Estimates, from a fitted model

Columns: ML-estimated a lattice parameter [ångströms]; ML-estimated thermal conductivity [W m⁻¹ K⁻¹]
LaFe3Yb4O12 (R32) = 7.5, 3.6
BiPt2H4 (Fd-3m) = 7.7, 10
Pr5Zn2Si (I4/mcm) = 9.0, 1.5
Rb0.2Li1.8Eu1.45Ta3O10 (I4/mmm) = 4.05, 2.3
HoFe2IO4 (P4/mmm) = 3.97, 3.8
Ca4Ga8Si15 (Pm-3n) = 8.2, 7.8
GdCoSb2 (P4/nmm) = 4.26, 11
Co1.06S0.5Se0.5 (P4/nmm) = 3.74, 8
RbBiF4 (I4/mcm) = 6.29, 0.78
ScTl0.5Cs0.5S2 (P63/mmc) = 3.95, 1.2
Zr6Ni (P-31m) = 7.5, 6.5
AgGa0.74Cr0.26Te2 (I-42d) = 7.0, 0.79
Mg2Si3Al3O12 (Ia-3d) = 11.1, 4.4
Sn(HgS2)2 (I-4) = 6.9, 0.8
ZrSnSe (P4/nmm) = 3.89, 15
ZnFe1.3Ga0.7O4 (Fd-3m) = 8.3, 6.1
CaV2Ni2O8 (I41cd) = 8.6, 3.3
Cs4BeP2 (R-3m) = 6.15, 0.76
Ca3IrNiO6 (R-3c) = 9.6, 2.7
Pd1.93Mn0.07Si (P-62m) = 7.4, 17
Ca7Nb6O21 (R-3) = 6.3, 2.2
Mn3S0.15Se0.85O6 (R-3) = 9.8, 2.1
Rb3La9B8O27 (P-62m) = 9.7, 1.9
Mg1.05Mn0.01Hf0.9024P0.0576H6O6 (P42/n) = 9.2, 2.1